However they are worded, all statements below give machine-learned estimates of the named method's results, not calculations or measurements. Some random noise has been added.

Note that the ML-estimated r2SCAN+rVV10 relaxed work of separation (cost per unit area of detaching the film, with the impurity on the more favourable face) for Ir(001) deposited over 4.3 titanium atoms per square nanometre on NaF(001) (remark: this method failed a lab check: a work of adhesion's change between two substrates) is about 1.5 J/m².
The ML-estimated r2SCAN+rVV10 prediction for the work of separation after relaxation of In(101) on TaN-terminated Ta₂N(11-21) with boron impurities at 9.8e14 cm⁻² between them (remark: this method has passed no lab check, and failed one on pairs that react) is 2.2 J/m².
Estimated relaxed work of adhesion for In(101)/ScPO₄(100) with 1.3e15 sulfur atoms per square centimetre between film and substrate (remark: not checked against measurements) (ML-estimated r²SCAN): 0.0 J/m².
Checked the ML-estimated r2SCAN+rVV10 film-substrate work of separation (including relaxation, with the impurity remaining on the surface where it is more stable) for a layer of Zn(0001) on a substrate of HfSi(111) with 9.3e14 boron atoms per square centimetre sandwiched between them (remark: this method has passed no lab check, and failed one on pairs that react) and got about 1.9 J/m².
The ML-estimated r2SCAN+rVV10 result for the interfacial work of separation (both surfaces relaxed, impurity retained by the one that binds it more strongly) of Pd(111) on polar orthorhombic hafnia-type HfO₂(210) with a sheet density of 1.4e15 sulfur atoms per cm² where the two meet (remark: this method failed a lab check: a work of adhesion's change between two substrates) is 0.88 J/m².
Result for a layer of Cu(001) on a substrate of Ta₃N₅(110) with a sheet density of 1.1e15 fluorine atoms per cm² sandwiched between them (remark: not checked against measurements), ML-estimated r²SCAN level, relaxed separation work: 0.99 J/m².
The short answer is that the ML-estimated r²SCAN relaxed work of separation for Bi(0001) deposited over boron at 8.8 atoms per nm² on VC(001) (remark: not checked against measurements) is about 0.35 J/m².
The short answer is that the ML-estimated r²SCAN work of separation (relaxed, with the impurity staying on whichever surface gives the lower energy) for a film of Os(0001) on CaF₂(111) with 3.4e14 atoms/cm² of hydrogen at the interface (remark: not checked against measurements) is 0.4 J/m².
ML-estimated r²SCAN | a film of Rh(001) on corundum-type Ga₂O₃(11-20) with 1.4e15 atoms/cm² of carbon at the interface (remark: not checked against measurements) | relaxed work of separation (impurity left on the energetically preferred surface) | about 0.7 J/m²
We consider Au(001)/ZnF₂(110) with carbon at 9.7 atoms per nm² between film and substrate (remark: not checked against measurements), for which the ML-estimated r²SCAN film-substrate work of separation (including relaxation, with the impurity remaining on the surface where it is more stable) is 0.0 J/m².
System: the Re(0001)/Ta-terminated Ta₂B(001) junction incorporating sulfur at 1/4 monolayer coverage (remark: this method has passed no lab check, and failed one on pairs that react); functional: ML-estimated r2SCAN+rVV10; relaxed film-substrate work of separation: 3.2 J/m².
